Estimates, from a fitted model

# ML-estimated band gap energy [electron-volts]; ML-estimated thermal conductivity [W/mK]; ML-estimated melting point [kelvin]
tetragonal Ti₀.₉₅K₀.₀₅O₂ (P4₂/mnm, No. 136) | 3.10 4.9 2022
PtCrTa₀.₅W₀.₅O₆ | 1.65 6.2 1808
Co₂Rb₃As₈S₁₄ | 1.79 0.9 757
Zn₂MnYO₆ | 1.84 2.6 1603
Mg₃Cs₂Te₄ | 3.22 0.8 1256
Ba₀.₀₈₀₆Ca₀.₉₂₇₄Mg₀.₉₈₄Mn₀.₀₀₃Fe₀.₀₀₅C₂O₆ | 5.12 4.8 1300
TlSbTeO | 0.72 0.8 829
Y3Ti5Ga15O37 | 3.40 2.5 1716
Ba0.05Ca0.95ZrO3 | 5.67 3.6 2663
Sn₂SbO₀.₄₄Se₁.₅₆I₃ | 1.50 0.41 675
TlTbS₂ | 1.98 1.3 1587
KGd0.6Sm0.4S2 | 3.60 2.2 1789
Al₆Ge₃Hg₅Se₂₀ | 2.15 0.71 1113
PrO₃ | 2.60 2.9 1465
orthorhombic GeS₀.₆O₀.₄ (Pnma, No. 62) | 1.85 1.9 859
Cu₂Zn₀.₉Cd₀.₁SnS₄ | 1.50 3.7 1265
Tl₂Hg₃Se₀.₈S₃.₂ | 1.70 0.34 821
Cs₂AgBiBr₅.₉₄I₀.₀₆ | 2.15 0.34 819
IrBi₂ZnO₆ | 0.64 2.0 1240
V₂AgCs₃Se₁₂ | 1.09 0.55 865
Zr₁.₇₇Ti₀.₂₃O₄ | 4.15 3.5 2332
SrYb₁.₉₅Bi₀.₀₅O₄ | 4.25 2.6 2383
cesium calcium iodide (CsCaI₃) | 5.16 0.57 925
BiTm₄La₃O₁₂ | 3.55 1.4 2138